Estimates for ideal, clean interfaces

| formula | functional | work of separation [J/m²] |
|---|---|---|
| hexagonal Sr(10$\bar{1}$1) on TiSi$_2$(001) [Cmcm] | estimated r2SCAN+rVV10 | 1.5 |